Formula  Symmetry  Functional  Shear modulus [GPa]
Ge2SbPO2F10  C2  ML-r²SCAN+rVV10  9